LiSi3SbTe5 (space group R3m) by ML-r2SCAN+rVV10 -> direction-averaged phonon thermal conductivity of the isotopically pure crystal at 300 K from the Boltzmann transport equation with r2SCAN 1.1 W/(m K)
CaCu3Ga2Nb2O12 (space group Pn-3), calculated at 300 K by ML-r2SCAN -> lattice contribution to thermal conductivity in the isotopically pure limit 7 W/(m K)
MgCdS2 (space group P1), calculated at 300 K by ML-r2SCAN+rVV10 -> lattice contribution to thermal conductivity in the isotopically pure limit 6 W/(m K)
Li2ZnTe2 (space group R-3m), temperature: 300 by ML-r2SCAN+rVV10 -> direction-averaged phonon thermal conductivity of the isotopically pure crystal at 300 K from the Boltzmann transport equation with r2SCAN 1.8 W/(m K)
ClAs2 (space group P2_1/c) by ML-r2SCAN -> direction-averaged phonon thermal conductivity of the isotopically pure crystal at 300 K from the Boltzmann transport equation with r2SCAN 1.3 W/(m K)
MgSi2B12 (space group Imma), temperature: 300 by ML-r2SCAN -> direction-averaged phonon thermal conductivity of the isotopically pure crystal at 300 K from the Boltzmann transport equation with r2SCAN 21 W/(m K)
Sr2CaSi2O7 (space group P-42_1m), calculated at 300 K by ML-r2SCAN -> lattice contribution to thermal conductivity in the isotopically pure limit 1.8 W/(m K)
ZnTiAs2O6 (space group Cm) by ML-r2SCAN -> direction-averaged phonon thermal conductivity of the isotopically pure crystal at 300 K from the Boltzmann transport equation with r2SCAN 3.1 W/(m K)
HgCdBe2Se4 (space group P-1), calculated at 300 K by ML-r2SCAN+rVV10 -> lattice contribution to thermal conductivity in the isotopically pure limit 2.2 W/(m K)
GeSi7 (space group I2_13), calculated at 300 K by ML-r2SCAN -> lattice contribution to thermal conductivity in the isotopically pure limit 53 W/(m K)
CdFe4O7 (space group C2/m) by ML-r2SCAN -> direction-averaged phonon thermal conductivity of the isotopically pure crystal at 300 K from the Boltzmann transport equation with r2SCAN 6 W/(m K)
Sc3GeSb3Te10 (space group Pmc2_1) by ML-r2SCAN -> direction-averaged phonon thermal conductivity of the isotopically pure crystal at 300 K from the Boltzmann transport equation with r2SCAN 1.0 W/(m K)
CaPtTeO6 (space group P312) by ML-r2SCAN -> direction-averaged phonon thermal conductivity of the isotopically pure crystal at 300 K from the Boltzmann transport equation with r2SCAN 15 W/(m K)
IrSbSe (space group P213), at 300 K by ML-r2SCAN+rVV10 -> lattice contribution to thermal conductivity in the isotopically pure limit 19 W/(m K)
La3BiThSbHO3 (space group Pmm2), temperature: 300 by ML-r2SCAN -> direction-averaged phonon thermal conductivity of the isotopically pure crystal at 300 K from the Boltzmann transport equation with r2SCAN 5 W/(m K)
Ca2CdO3 (space group P-3m1) by ML-r2SCAN+rVV10 -> direction-averaged phonon thermal conductivity of the isotopically pure crystal at 300 K from the Boltzmann transport equation with r2SCAN 9 W/(m K)